Formula, Space group, System, Method, Remark, Result
Tb₃ONSe₂, "C2/m, #12", substitutional C on the O site, ML-r2SCAN with HSE06 band edges, further charges may be stable; 4f levels left out, acceptor ionization energy (0/-1) 1.55 eV
1L-Bi₂Se₃ supported on PdBi₂, -, -, ML-r2SCAN+rVV10, -, rigid work of separation 0.40 J/m2
solid solution of gallium in iridium at a temperature of 550 K, -, -, ML-r2SCAN, -, Gibbs free energy of grain boundary segregation -0.43 eV
trigonal PtSe₂(0001) deposited on enargite-type Cu₃PSe₄(010), -, -, ML-r2SCAN+rVV10, this method failed a lab check, interfacial work of separation 0.33 J/m2
Ba₄Ag₄Si₂S₉, "Pbam, #55", -, ML-r2SCAN+rVV10, -, effective hole mass 1.05 m₀
BaMg₃(SiO₃)₄, "R32, #155", -, ML-r2SCAN, -, average electron effective mass 0.47 m₀
SnMoO4, Pnna, -, ML-LDA, -, predicted VBM–CBM gap 0.80 eV
LaY9Mn2SiC2, Cmcm, -, ML-r2SCAN, -, intrinsic resistivity at 300 K 194 μΩ-cm
P42/mnm IrO2(100) on Fm-3m CaF2(111), -, -, ML-r2SCAN+rVV10 with HSE06 band edges, this method failed a lab check, Φ_Bn 4.43 eV
Zr6GeSb2, P-62m, (11-21) surface, ML-LDA, -, electron work function 3.96 eV
Cs₂TcBr₅Cl, "I4mm, #107", -, ML-r2SCAN+rVV10, -, average electron effective mass 3.4 m₀
strontium dioxide, "C2/m, #12", -, ML-r2SCAN+U+rVV10, -, K_0 82 GPa